Estimates for ideal, clean interfaces

TiSi(110) (Pnma) on HfZrO4(001) (P-1) [baddeleyite (001)] / ML-r2SCAN+rVV10 (remark: this method failed a lab check: work of separation) / interface separation energy: 1.67 J/m^2
Li(110) on NiGe(111) (MnP structure) / ML-r2SCAN+rVV10 (remark: this method has passed no lab check, and failed one on pairs that react) / work of interfacial separation per unit area: 2.01 J/m^2
Nb3Te4(10-10) (P6_3/m) on Ti2GaC(0001) (P6_3/mmc) / ML-r2SCAN+rVV10 / interface separation energy: 2.48 J/m^2
NiS(02-21) (R3m) on VRh3(100) (Pm-3m) / ML-r2SCAN+rVV10 / interface separation energy: 3.37 J/m^2
MgSb2O6(100) (P4_2/mnm) on NaInSe2(10-14) (R-3m) / ML-r2SCAN+rVV10 / interface separation energy: 0.45 J/m^2
Im-3m Ir3Ge7(100) on I-42m Cu2CdSiTe4(001) / ML-r2SCAN+rVV10 (remark: this method failed a lab check: work of separation) / interface separation energy: 1.1 J/m^2
LaRh(010) (Cmcm) on Co2Al9(001) (P2_1/c) / ML-r2SCAN+rVV10 / interface separation energy: 1.99 J/m^2
P63/mmc Hf(10-10) on I41/amd NbBO4(110) / ML-r2SCAN+rVV10 (remark: this method failed a lab check: work of separation) / interface separation energy: 3.23 J/m^2
ScB2(10-11) (P6/mmm) on NbAs(001) (I4_1md) / ML-r2SCAN+rVV10 / interface separation energy: 3.7 J/m^2
YGa2(10-11) (P6/mmm) on Ba2Nb5O9(001) (P4/mmm) / ML-r2SCAN+rVV10 / interface separation energy: 1.39 J/m^2
Ir(100) (Fm-3m) on TlCl(100) (Pm-3m) / ML-r2SCAN+rVV10 (remark: this method failed a lab check: work of separation) / interface separation energy: 0.92 J/m^2
P63/mcm Y5Si3(0001) on P63/mmc BN(0001) / ML-r2SCAN+rVV10 (remark: this method failed a lab check: work of separation) / interface separation energy: 0.57 J/m^2
Zr2Ni(211) (I4/mcm) on RbCl(100) (Fm-3m) / ML-r2SCAN+rVV10 (remark: this method failed a lab check: work of separation) / interface separation energy: 0.57 J/m^2
Fm-3m TiC(100) on P63/mmc YCuO2(11-22) / ML-r2SCAN+rVV10 (remark: this method failed a lab check: work of separation) / interface separation energy: 1.27 J/m^2
Cu3Au(111) bonded to VSi-ended V3Si(001) / ML-r2SCAN+rVV10 (remark: this method has passed no lab check, and failed one on pairs that react) / work of interfacial separation per unit area: 3.51 J/m^2
Im-3m W(100) on P63/mmc Ti2AlC(0001) / ML-r2SCAN+rVV10 / interface separation energy: 4.81 J/m^2
Pbcm TlF(001) on Pnnm RuP2(010) / ML-r2SCAN+rVV10 / interface separation energy: 0.76 J/m^2
RuO2(110) (P4_2/mnm) on Bi2Te2Se(0001) (R-3m) / ML-r2SCAN+rVV10 (remark: this method failed a lab check: work of separation) / interface separation energy: 0.48 J/m^2
SrZnF4(001) (I4_1/a) on Ag2O3(010) (Fdd2) / ML-r2SCAN+rVV10 / interface separation energy: 1.15 J/m^2
Al(111) (Fm-3m) on AlF3(10-11) (R-3c) / ML-r2SCAN+rVV10 (remark: this method failed a lab check: work of separation) / interface separation energy: 0.58 J/m^2
P21/c LaTaO4(100) on Fm-3m PbSe(110) / ML-r2SCAN+rVV10 / interface separation energy: 0.58 J/m^2
TaO2(110) (P4_2/mnm) on Cu3Au(110) (Pm-3m) / ML-r2SCAN+rVV10 / interface separation energy: 1.45 J/m^2
MgAg(100) (Pm-3m) on CuCl(100) (F-43m) / ML-r2SCAN+rVV10 (remark: this method failed a lab check: work of separation) / interface separation energy: 1.29 J/m^2
CoAsS(100) (Pca2_1) on ZnS(100) (F-43m) / ML-r2SCAN+rVV10 / interface separation energy: 0.74 J/m^2